A fitted model's guesses (not first-principles results):

crystal	symmetry	system	functional	remark	result
RbZnF3	I4/mcm	-	ML-r2SCAN and HSE06	-	high-frequency dielectric constant ε∞ 2.3
orthorhombic dicalcium silicide (011)/rhombohedral rubidium iodate (11-20) junction, coincidence cell 2	-	-	ML-r2SCAN+rVV10 with HSE06 band edges	-	valence band offset of Ca2Si with respect to RbIO3 2.7 eV
Li4Pd2Sn	P1	-	ML-r2SCAN	without LO-TO splitting	top zone-centre optical mode 407 1/cm
Ca6Bi2AsP	P2_1/c	S atom occupying a P lattice site, in the growth that favours it most	ML-r2SCAN+rVV10 with HSE06 band edges	further charges may be stable	defect formation enthalpy with the Fermi energy at midgap 0.6 eV